# A fitted model's guesses for possibly hypothetical materials (not first-principles results)

Compound	Symmetry	System	Method	Median heat-carrier speed [km/s]
triclinic Al1 Li3 Mo2 O14 Sb2	P1̄, no. 2	evaluated at temperature T = 300 K	ML-r2SCAN meta-GGA	2.8
monoclinic Ca1 Na2 O8 Sb2 W1	P2₁/c, no. 14	evaluated at temperature T = 300 K	ML-r²SCAN+rVV10	2.2
orthorhombic Al1 In1 S4 Zn1	Imma, no. 74	evaluated at temperature T = 300 K	ML-r²SCAN+rVV10	3.1
monoclinic Ag1 Cu3 O8	C2/m, no. 12	evaluated at temperature T = 300 K	ML-r²SCAN+U	2.9
double perovskite Sr₂BiYO₆	-	evaluated at temperature T = 300 K	ML-r2SCAN meta-GGA	2.9
hexagonal Au1 Ga1 In2 O5	P6̄m2, no. 187	evaluated at temperature T = 300 K	ML-r2SCAN meta-GGA	2.7
hexagonal Rb1 S2 Yb1	P6₃/mmc, no. 194	evaluated at temperature T = 300 K	ML-r²SCAN+rVV10	1.9
monoclinic Cd1 Cu2 Ge7 S3 Se16	Cm, no. 8	evaluated at temperature T = 300 K	ML-r2SCAN meta-GGA	1.5
tetragonal Gd1 O24 Sc15	P4̄, no. 81	evaluated at temperature T = 300 K	ML-r2SCAN meta-GGA	4.0
triclinic Mn2 O6 Sc1 Ti1	P1, no. 1	evaluated at temperature T = 300 K	ML-r²SCAN+U	3.9
ZnCrO4	P-1	at 300 K	ML-r2SCAN meta-GGA	2.4
triclinic Al2 Ba1 O14 P4	P1̄, no. 2	evaluated at temperature T = 300 K	ML-r2SCAN meta-GGA	2.9
Mg2Zn4CdHgS8	I-42m	at 300 K	ML-r²SCAN+rVV10	2.1
hexagonal O2 Sc2 Se1	P6₃/mmc, no. 194	evaluated at temperature T = 300 K	ML-r2SCAN meta-GGA	3.3
monoclinic Ca1 Rb2 S4 Th1	P2/m, no. 10	evaluated at temperature T = 300 K	ML-r2SCAN meta-GGA	2.0
monoclinic Ge1 O5 Rb1 Sb1	C2/c, no. 15	evaluated at temperature T = 300 K	ML-r2SCAN meta-GGA	2.8
PNTe	Cmcm	at 300 K	ML-r2SCAN meta-GGA	3.0
rhombohedral B1 Mg3 O6 Rh1	R3m, no. 160	evaluated at temperature T = 300 K	ML-r2SCAN meta-GGA	4.1
Na2ZnGeTe3Se	Cm	at 300 K	ML-r²SCAN+rVV10	1.4
cubic Ca3 In16 P14 Sb6	F4̄3m, no. 216	evaluated at temperature T = 300 K	ML-r²SCAN+rVV10	1.9
triclinic Al2 Ca2 Mn1 Mo2 O10	P1, no. 1	evaluated at temperature T = 300 K	ML-r²SCAN+U	3.8
orthorhombic Na2 Se7 Te1 U1	Ama2, no. 40	evaluated at temperature T = 300 K	ML-r2SCAN meta-GGA	1.3
tetragonal Bi1 Co1 O6 Sc1	P4₂nm, no. 102	evaluated at temperature T = 300 K	ML-r²SCAN+U	3.0
CdMn3(P2O7)2	P21/c	at 300 K	ML-r²SCAN+U	2.7